| formula | symmetry | case | theory | result |
|---|---|---|---|---|
| CrOI | Pmmn | (001) surface | ML-RPBE | adsorption energy of H by RPBE 1.08 eV |
| Hf4Ti4Bi5Sb5 | C2/m | (201) surface | ML-RPBE | adsorption energy of C by RPBE 2.32 eV |
| CaCu2Pd5 | Immm | (110) surface | ML-RPBE | adsorption energy of H by RPBE -0.49 eV |
| Pb2ReO6 | Pnnm | (101) surface | an ML model of the study of adsorption in HSE06 (starting from r2SCAN's structures) | adsorption energy of H by HSE06 -0.76 eV |
| Zr5Cd2PbB8 | P3m1 | (11-20) surface | ML-RPBE | adsorption energy of H by RPBE -0.76 eV |
| Pd8Sn2As | P4/mmm | (113) surface | an ML model of the study of adsorption in HSE06 (starting from r2SCAN's structures) | adsorption energy of H by HSE06 -0.69 eV |
| Ba2BeP2 | Ibam | (100) surface | ML-DFT (r2SCAN) | adsorption energy of H by r2SCAN 0.28 eV |
| YZnNi | Imma | (011) surface | ML-BEEF-vdW, on RPBE's structures | adsorption energy of H by BEEF-vdW -0.60 eV |
| Ba3H2Si2O6 | P-3m1 | (10-10) surface | an ML model of the study of adsorption in HSE06+D4 (starting from r2SCAN's structures) | adsorption energy of F by HSE06+D4 0.05 eV |
| Ni7PtSi8 | P-1 | (001) surface | ML-RPBE | adsorption energy of O by RPBE -0.66 eV |
| Zr6Pd5Cu | P-1 | (010) surface | an ML model of the study of adsorption in HSE06+D4 (starting from r2SCAN's structures) | adsorption energy of H2O by HSE06+D4 -1.03 eV |
| Mg4ZnPb3 | P4/mmm | (201) surface | an ML model of the study of adsorption in HSE06 (starting from r2SCAN+rVV10's structures) | adsorption energy of CO by HSE06 -0.27 eV |
| Tm4Ti2Co6Mo4C7 | Pnma | (100) surface | ML-DFT (r2SCAN) | adsorption energy of H by r2SCAN -1.11 eV |
| nickel(II) antimonate | C2/c | (110) surface | ML-RPBE | adsorption energy of Cl by RPBE 0.56 eV |
| CrCoCu6Pd5 | P-1 | (001) surface | ML-DFT (r2SCAN) | adsorption energy of F by r2SCAN -0.37 eV |
| Mg2Be2CoNiSb2 | P2/m | (001) surface | an ML model of the study of adsorption in HSE06 (starting from r2SCAN's structures) | adsorption energy of H by HSE06 -0.20 eV |